# Approximate values from a learned model

Within ML-r2SCAN+rVV10, KPd3Te4 in Fmm2 is found to have a plasma frequency of 2.4 eV. SrCu4As3 in P4/mmm was studied in ML-r2SCAN, from the Fermi surface, where its average plasma frequency equals 4.1 eV. Within an ML model of the bands' velocities (r2SCAN, with PBEsol's spin-orbit correction), CaIr2Be2 in P4/mbm is found to have a Drude plasma frequency calculated with r2SCAN of 3.4 eV. Ti3Fe2Pt2P4 in Cmme was studied in ML-r2SCAN, where its plasma frequency equals 1.9 eV. Within ML-r2SCAN, La3Ga7Cu5Ni3 in Pmn21 is found to have a plasma frequency of 3.5 eV. Within ML-r2SCAN, PrCo2Ga in Pmma is found to have a plasma frequency of 2.8 eV. Within ML-r2SCAN, La2Rh3Pt in R-3m is found to have a plasma frequency of 3.6 eV. Within ML-r2SCAN, NaCa2Sc2Nb3V4N15 in Cmcm is found to have a Drude plasma frequency calculated with r2SCAN of 1.6 eV.